Rough figures, taken from calculations and perturbed at random.

For the p-type Schottky barrier of Mo5Si3 in contact with diamond (001) (remark: this method failed its lab check), approximate r2SCAN with HSE06 band edges yields 0.65 eV.
With exchange and correlation described by approximate r2SCAN+rVV10 with HSE06 band edges, the p-type Schottky barrier for 1L-PdS2 on an Al (111) electrode (remark: the sheet didn't stay whole; this method failed a lab check: a barrier's change between two contacts, against spectra) is 1.9 eV.
With approximate r2SCAN with HSE06 band edges, the p-type Schottky barrier for VSb2 in contact with AlN (000-1) (remark: this method failed its lab check) is 3.07 eV.
The p-type Schottky barrier for Ca on InGaP2(110) (remark: this method failed a lab check: a barrier's change between two contacts on one III–V crystal; this method failed a lab check: a barrier's change between two nitrides or other such compounds on Si or Ge), according to approximate r2SCAN with HSE06 band edges, is about 1.40 eV.
If approximate r2SCAN with HSE06 band edges is used for AuGa2 in contact with diamond (111) (remark: this method failed its lab check), the resulting p-type Schottky barrier is 1.29 eV.
Question: For 1L-GeS on a HfN (100) electrode (remark: the sheet didn't stay whole; this method failed a lab check: a barrier's change between two contacts, against spectra), what is the p-type Schottky barrier in approximate r2SCAN+rVV10 with HSE06 band edges? Answer: about 1.71 eV.
The approximate r2SCAN with HSE06 band edges prediction for the p-type Schottky barrier of a-SiO2 with a W3Tl metal gate (remark: a learned potential made the glass; doubtful) is about 5.5 eV.
For 1L-WSi2N4 on a Cu3Au (111) electrode (remark: this method failed a lab check: a barrier's change between two contacts, against spectra), the p-type Schottky barrier expected from approximate r2SCAN+rVV10 with HSE06 band edges is 1.14 eV.
The short answer is that the approximate r2SCAN with HSE06 band edges p-type Schottky barrier for MoIr in contact with CdSe (0001) (remark: this method failed its lab check) is 2.05 eV.
With exchange and correlation described by approximate r2SCAN with HSE06 band edges, the p-type Schottky barrier for ZrRu in contact with 6H-SiC (0001) (remark: this method failed its lab check) is about 1.87 eV.
The approximate r2SCAN+rVV10 with HSE06 band edges value of the p-type Schottky barrier for 1L-HfS2 on a Cr (110) electrode (remark: this method failed a lab check: a barrier's change between two contacts, against spectra) is 1.5 eV.
Approximate r2SCAN with HSE06 band edges | a-ZrO2 with a crystalline W3TiN4 metal gate, with 7 interfacial O atoms per nm² (remark: a learned potential made the glass; doubtful) | p-type Schottky barrier | 3.33 eV
If approximate r2SCAN with HSE06 band edges is used for ZrAs on GaN(0001) (remark: this method failed its lab check), the resulting p-type Schottky barrier is 1.59 eV.
Note on PtV on amorphous HfSiO4 (remark: a learned potential made the glass; doubtful): p-type Schottky barrier with approximate r2SCAN with HSE06 band edges is about 3.5 eV.
Going by approximate r2SCAN with HSE06 band edges, the p-type Schottky barrier for crystalline Hf3Ta on amorphous ZrO2 with 2 O/nm² between them (remark: a learned potential made the glass; doubtful) should be about 4.58 eV.
In approximate r2SCAN+rVV10 with HSE06 band edges, the p-type Schottky barrier associated with I4/mcm TiSb2(112) on P-3m1 CaZn2P2(0001) (remark: this method failed a lab check: a barrier's change between two metals on one substrate) is 0.83 eV.
